Surrogate-model predictions

Q: What does ML-predicted r2SCAN+rVV10 give for ScRh3(111)/BiGaO3(010) (remark: this method failed a lab check: work of separation)?
A: The work of separation is 1.6 J m⁻².

Task: estimate the ML-predicted r2SCAN+rVV10 result for TaSb2(20-1)/TaB2(10-11).
Answer: work of separation 1.51 J m⁻²

Q: What does ML-predicted r2SCAN+rVV10 give for NbAs(103)/Th(110)?
A: The work of separation is 2.81 J m⁻².

Q: What does ML-predicted r2SCAN+rVV10 give for Fd-3m HfW2(111) on Pa-3 SrN2O6(111) (remark: this method failed a lab check: work of separation)?
A: The work of separation is 5.19 J m⁻².

Q: What does ML-predicted r2SCAN+rVV10 give for Ta5B6(010)/Hf(10-10)?
A: The work of separation is 5.37 J m⁻².

Task: estimate the ML-predicted r2SCAN+rVV10 result for CrSi2(10-10)/OsSb2(110).
Answer: work of separation 2.61 J m⁻²

Task: estimate the ML-predicted r2SCAN+rVV10 result for PtSe2(0001)/MoP(10-11).
Answer: work of separation 1.33 J m⁻²

Task: estimate the ML-predicted r2SCAN+rVV10 result for TiB2(10-12)/MgSe(100) (remark: this method failed a lab check: work of separation).
Answer: work of separation 1.45 J m⁻²

Task: estimate the ML-predicted r2SCAN+rVV10 result for WSi2(001)/MgSe2(100) (remark: this method failed a lab check: work of separation).
Answer: work of separation 1.24 J m⁻²

Q: What does ML-predicted r2SCAN+rVV10 give for MnGa(001)/CoF2(101) (remark: this method failed a lab check: work of separation)?
A: The work of separation is 1.91 J m⁻².

Task: estimate the ML-predicted r2SCAN+rVV10 result for hexagonal NbN(10-11)/Ni3S2(10-11).
Answer: work of separation 3.07 J m⁻²

Q: What does ML-predicted r2SCAN+rVV10 give for Dy2O3(110)/Rb2S(110)?
A: The work of separation is 0.88 J m⁻².

Q: What does ML-predicted r2SCAN+rVV10 give for PdS(001)/KZnF3(100)?
A: The work of separation is 0.69 J m⁻².

Task: estimate the ML-predicted r2SCAN+rVV10 result for Zr3AlN(001)/Si(111) (remark: this method failed a lab check: work of separation).
Answer: work of separation 2.98 J m⁻²

Q: What does ML-predicted r2SCAN+rVV10 give for Pd3Te2(021)/CrGeTe3(0001) (remark: this method failed a lab check: work of separation)?
A: The work of separation is 0.63 J m⁻².

Q: What does ML-predicted r2SCAN+rVV10 give for Fm-3m TiN(100) on Pm-3m CoAl(100)?
A: The work of separation is 3.4 J m⁻².

Q: What does ML-predicted r2SCAN+rVV10 give for LaZn5(10-10)/Ho(0001)?
A: The work of separation is 2.77 J m⁻².

Q: What does ML-predicted r2SCAN+rVV10 give for ZnAs2(100)/AlAs(100)?
A: The work of separation is 1.06 J m⁻².

Q: What does ML-predicted r2SCAN+rVV10 give for Pt(100)/SrNbO3(100)?
A: The work of separation is 3.82 J m⁻².

Q: What does ML-predicted r2SCAN+rVV10 give for Y5Si3(0001)/ZnGeO3(0001) (remark: this method failed a lab check: work of separation)?
A: The work of separation is 2.73 J m⁻².

Q: What does ML-predicted r2SCAN+rVV10 give for MgBr2(0001)/rhombohedral GeTe(11-20)?
A: The work of separation is 0.2 J m⁻².

Q: What does ML-predicted r2SCAN+rVV10 give for CuAlTe2(001)/cubic CdSe(100)?
A: The work of separation is 1.44 J m⁻².

Q: What does ML-predicted r2SCAN+rVV10 give for Y3Ge5(010)/ThNi2(10-10)?
A: The work of separation is 3.41 J m⁻².

Task: estimate the ML-predicted r2SCAN+rVV10 result for hexagonal NbN(10-11)/V2AlC(0001).
Answer: work of separation 4.13 J m⁻²

Q: What does ML-predicted r2SCAN+rVV10 give for AlP(110)/BaCu2O2(001)?
A: The work of separation is 1.57 J m⁻².

Q: What does ML-predicted r2SCAN+rVV10 give for Pnma GdScO3(110) on P63/mmc WS2(0001)?
A: The work of separation is 0.36 J m⁻².

Task: estimate the ML-predicted r2SCAN+rVV10 result for TaO2(100)/TaB(001).
Answer: work of separation 2.42 J m⁻²

Task: estimate the ML-predicted r2SCAN+rVV10 result for hexagonal La(0001)/Ta2Se3(10-1).
Answer: work of separation 1.72 J m⁻²

Q: What does ML-predicted r2SCAN+rVV10 give for P42/mnm TaO2(110) on Fm-3m NdSe(100)?
A: The work of separation is 1.58 J m⁻².

Q: What does ML-predicted r2SCAN+rVV10 give for SrSnO3(001)/CaSnF6(01-12)?
A: The work of separation is 1.18 J m⁻².

Task: estimate the ML-predicted r2SCAN+rVV10 result for W2C(010)/PbI2(0001) [4H polytype] (remark: this method failed a lab check: work of separation).
Answer: work of separation 1.29 J m⁻²

Q: What does ML-predicted r2SCAN+rVV10 give for ZrTe2(0001)/PdTe(0001)?
A: The work of separation is 1.22 J m⁻².